Machine-learning estimates, not calculations

Q: What does ML-estimated r2SCAN+rVV10 give for bct In (110)/tetragonal InGaAs2 (100) [zincblende (110)] (remark: this method failed a lab check: work of separation)?
A: The work of interfacial separation is 0.9 J/m^2.

Q: What does ML-estimated r2SCAN+rVV10 give for Im-3m Ta(100) on Pm-3m LaMg(110)?
A: The work of interfacial separation is 2.7 J/m^2.

Task: estimate the ML-estimated r2SCAN+rVV10 result for Al(111) on NbN(001) (rock salt structure) (remark: this method has passed no lab check, and failed one on pairs that react).
Answer: work of separation (WoS) 1.8 J/m^2

Q: What does ML-estimated r2SCAN+rVV10 give for tetragonal Nb5Se4 (110)/tetragonal Ag2BaGeS4 (001) (remark: this method failed a lab check: work of separation)?
A: The work of interfacial separation is 0.6 J/m^2.